Estimates for ideal, clean interfaces

ML-r2SCAN+rVV10 run on TiSi2(010) [Cmcm] grown on BeF2(01-11) [P3121] (remark: this method failed a lab check: work of separation) finished: work of separation = 1 J/m²
ML-r2SCAN+rVV10 run on Hf3AlN(001) [Cmcm] grown on Zr3O(11-23) [R-3c] finished: work of separation = 4.1 J/m²
ML-r2SCAN+rVV10 run on F-43m ScAuSn(110) on F-43m ZrCoBi(110) finished: work of separation = 3.4 J/m²
ML-r2SCAN+rVV10 run on YGe(010) [Cmcm] grown on Zr3AlN(001) [Cmcm] finished: work of separation = 2.6 J/m²
ML-r2SCAN+rVV10 run on CoSn(10-10) [P6/mmm] grown on SiO2(101) [I-42d] (remark: this method failed a lab check: work of separation) finished: work of separation = 1.9 J/m²
ML-r2SCAN+rVV10 run on Hf5Te4(110) [I4/m] grown on Ni2Ge(100) [Pnma] finished: work of separation = 2 J/m²
ML-r2SCAN+rVV10 run on TiAlN2(001) [P4/mmm] [rock salt (100)] grown on B6P(10-11) [R-3m] (remark: this method failed a lab check: work of separation) finished: work of separation = 2.4 J/m²
ML-r2SCAN+rVV10 run on Ir(111) [Fm-3m] grown on SrSi6N8(100) [Imm2] (remark: this method failed a lab check: work of separation) finished: work of separation = 2.7 J/m²